Estimates, from a fitted model

ML-estimated formation enthalpy [eV/atom]:
SBr4, -0.13
NiTeS4, -0.20
LaCoNb4CuSe10, -1.03
MnAlSi, -0.33
Mn5Si3Ge, -0.34
Dy3Al2HO8, -3.49
Y2Pd2O7, -2.17
KEuO2 (R-3m), -2.79
Zn7Ge2Te3S8, -0.71
Pb0.9Cr0.1I2, -0.58
DyBe, -0.11
Re0.85Sb0.15O2, -1.63
Eu2Mg8Co3Pd2, -0.29
Nb2S3 (P2_1/m), -1.26
La0.97Rh0.03, -0.09
Cr0.25Te0.75, -0.27
MnCuS2, -0.63
Mg2C (Fm-3m), -0.06
SrH8I2O4, -1.23
MnGe2O5, -2.03
NaGaF4, -3.01
Zn2GaCo, -0.22
AgCoO2.028S0.03, -0.96
Y3NbPBr3O8, -3.06
Rb3IO5, -1.32
Nb0.15Zr0.85C0.91, -1.04
InO, -1.59
Gd2Ce2S7 (Fd-3m), -2.27
BaSmAsF10, -3.38
TeFeO4, -1.39
K2Cl5Au, -1.34
Pr2Si, -0.63